Surrogate-model predictions for known or invented materials (not simulated directly):

Crystal; Symmetry; System; Theory; Remark; Result
AgIn₄Zr₅; P1̄, #2; -; ML-r2SCAN; -; modulus of elasticity in shear 47.9 GPa
diamond(111) contacted by LaSi; -; -; ML-r2SCAN; -; interfacial energy 3.02 J/m2
Zr₃Ti in contact with ZrO₂; -; -; ML-r2SCAN; a learned potential made the glass; unrelaxed work of separation 4.36 J/m2
TlLaMo₂O₈; I4̄, #82; O vacancy; ML-DD-RSH-CAM; further charges may be stable; transition level ε(0/+) measured from the VBM 3.39 eV
AsSbSe₃; P2₁/m, #11; 300 K; ML-r²SCAN+rVV10; -; lattice thermal conductivity κ_pure of isotopically pure material 1.29 W/mK
RbDyO₂; R3̄m, #166; Dy-site Zr; ML-r²SCAN+rVV10 with HSE06 band edges; "further charges may be stable; 4f levels left out"; transition level ε(0/+) measured from the VBM 4.70 eV
ScAlO₃(001) [Pnma] deposited on Ag₂ZnSnS₄(001) [I4̄2m]; -; -; ML-r²SCAN+rVV10 with HSE06 band edges; -; valence band discontinuity ΔE_v (positive if higher in the film) -2.32 eV
ordered MgSnAs₁.₅P₀.₅; C2, #5; Mg-site Cr; ML-HSE06; further charges may be stable; transition level ε(0/+) measured from the VBM 0.27 eV